# Output of a DFT surrogate for materials that may not exist

| Crystal | Symmetry | Case | Method | Result |
|---|---|---|---|---|
| Sr8Au3Si12 | Cmm2 | (010) slab | an ML model of the study of adsorption in HSE06+D4 (starting from r2SCAN's structures) | H* adsorption energy ΔE_ads (hybrid DFT, HSE06+D4) -0.4 eV |
| Mg3ZnSb2N6 | P21 | (001) slab | ML-RPBE | ΔE_Cl (RPBE) -0.3 eV |
| MnNi5Pt7Se4 | P-3m1 | (0001) slab | ML-RPBE | ΔE_N (RPBE) 2.1 eV |
| Ni2Mn3V(PO4)6 | P1 | (010) slab | an ML model of the study of adsorption in HSE06+D4 (starting from r2SCAN's structures) | S* adsorption energy ΔE_ads (hybrid DFT, HSE06+D4) 0.4 eV |
| Ca6Zr2FeAg3Pd9 | Cm | (010) slab | ML-r²SCAN | r²SCAN adsorption energy of N -0.7 eV |
| MgCd2Te3 | Cmc21 | (110) slab | an ML model of the study of adsorption in HSE06+D4 (starting from r2SCAN+rVV10's structures) | O* adsorption energy ΔE_ads (hybrid DFT, HSE06+D4) 1.4 eV |
| GaSi2 | I4/mmm | (110) slab | ML-RPBE | ΔE_S (RPBE) -0.8 eV |
| V2MnRu | P4/mmm | (100) slab | ML-RPBE | ΔE_O (RPBE) -2.1 eV |
| Pt2NiAl | P4/mmm | (102) slab | ML-RPBE | RPBE Ead(OH) -0.3 eV |
| Sr2Rh2Al | C2/c | (110) slab | ML-RPBE | ΔE_N (RPBE) -0.2 eV |
| SrLaPr2In2S6 | R-3m | (10-17) slab | ML-r²SCAN | *NH3 adsorption energy ΔE from r2SCAN -1.0 eV |
| CaB4 (calcium tetraboride) | Pnma | (112) slab | an ML model of the study of adsorption in HSE06 (starting from r2SCAN's structures) | oxygen adsorption energy calculated with the HSE06 hybrid functional -2.3 eV |
| V2Si | Pnma | (100) slab | ML-RPBE | ΔE_Cl (RPBE) -2.1 eV |
| YSnGe | Cmcm | (132) slab | ML-RPBE | ΔE_N (RPBE) -0.2 eV |
| Sc3SiAs | P4/nmm | (001) surface | an ML model of the study of adsorption in HSE06 (starting from r2SCAN's structures) | OH adsorption energy (HSE06) -0.6 eV |
| Sc2MgRu | P4/mmm | (100) slab | an ML model of the study of adsorption in HSE06 (starting from r2SCAN's structures) | H2O adsorption energy (HSE06) -0.9 eV |